Calculated results with some random noise added

We ran approximate HSE06 on a tungsten–silicon defect pair (WHf–SiHf) in ordered Hf0.5Zr0.5O2 (Pc) (long-range-ordered alloy) (remark: some electrons of Si_Hf–W_Hf(-3) may be the host's own; some electrons of Si_Hf–W_Hf(-6) may be the host's own; Si_Hf–W_Hf(-6) may not be converged; the host may rearrange around Si_Hf–W_Hf(-6)) and found that its trap level Et − Ev (−3/−6) is 5.33 eV.

We ran approximate HSE06 on a sulfur–niobium defect pair (SO–NbHf) in baddeleyite-type HfO2 (remark: a level of Nb_Hf–S_O may be missing) and found that its trap level Et − Ev (+3/+1) is 1.96 eV.